Rough figures, taken from calculations and perturbed at random.

Note that the approximate DFT (r2SCAN) ΔE relative to the closest pair (lowest found, q = +3, d = 3.74 Å) for the F_N–C_Ga pair in wurtzite GaN is 1.8 eV.
The approximate DFT (r2SCAN) functional places the ΔE relative to the closest pair (lowest found, q = -2, d = 5.91 Å) for the Mg_In–Cd_In pair in zincblende InP at about -0.23 eV.
The approximate DFT (r2SCAN) data give the ΔE relative to the closest pair (lowest found, q = -2, d = 4.52 Å) for the Ga_Si–Ga_Si pair in diamond cubic Si as about -0.4 eV.
This section concerns the V_O–Si_Ge pair in argutite (GeO2), whose ΔE relative to the closest pair (lowest found, q = +2, d = 4.33 Å) in approximate DFT (r2SCAN) is about 0.22 eV.
[approximate DFT (r2SCAN)] The ΔE relative to the closest pair (lowest found, q = +1, d = 3.73 Å) for Cd on Ga's site next to F on N's site in wurtzite GaN (P63mc) is 0.83 eV.
For the V_S–Re_W pair in 2H-WS2, the ΔE relative to the closest pair (lowest found, q = +1, d = 4.6 Å) expected from approximate DFT (r2SCAN) is about 0.0 eV.
The approximate DFT (r2SCAN) functional places the ΔE relative to the closest pair (lowest found, q = 0, d = 4.41 Å) for F on O's site next to Ga on Ge's site in rutile GeO2 (P42/mnm) at about 0.6 eV.
The predicted ΔE relative to the closest pair (lowest found, q = +1, d = 4.36 Å) for the Ge_Si–As_Si pair in 4H-SiC, using approximate DFT (r2SCAN), is about 0.1 eV.
Next is the As_Si–As_Si pair in zincblende SiGe (ordered alloy) (remark: As_Si–As_Si(+2) can rearrange into a lower defect; As_Si–As_Si can rearrange into a lower defect), where approximate DFT (r2SCAN) puts the ΔE relative to the closest pair (lowest found, q = +2, d = 5.55 Å) at -0.1 eV.
Note that the approximate DFT (r2SCAN) ΔE relative to the closest pair (lowest found, q = -2, d = 3.32 Å) for the N_O–Al_Si pair in ZrSiO4 (I41/amd, tetragonal) is about -0.39 eV.
As for the Y_Al–S_N pair in wurtzite AlN (P63mc, hexagonal), the ΔE relative to the closest pair (lowest found, q = +1, d = 3.08 Å) with approximate DFT (r2SCAN) comes out at about -0.59 eV.
For the ΔE relative to the closest pair (lowest found, q = +1, d = 3.83 Å) for the V_O–Mg_In pair in bixbyite In2O3 (Ia-3, cubic), the approximate DFT (r2SCAN) value is 0.80 eV.
